Machine-learning estimates, not calculations

Fm-3m GdSb(100) on I41/amd Mo2N(001) by ML-estimated r2SCAN+rVV10 -> separation work 2.75 J m-2